Ac2Ag2Te3Po in C2 by ML-r²SCAN + spin-orbit coupling -> valence spin splitting 19.44 meV
Na5H2F3 in C2/m by ML-r²SCAN + spin-orbit coupling -> valence spin splitting 0.00 meV